Rough figures, taken from calculations and perturbed at random

Q: What does approximate HSE06 give for the C_O-Mg_Hf associate in baddeleyite-type HfO₂?
A: The association energy (C_O (q = +3) + Mg_Hf (q = -2) -> (C_O–Mg_Hf) (q = +1), isolated defects minus complex) is 2.04 eV.